1. rhombohedral GaSn2TaO6 [R3], Ta vacancy hopping, ion charge: 2, path: the easiest: ML-HSE06 on a learned potential's paths migration energy barrier 2.54 eV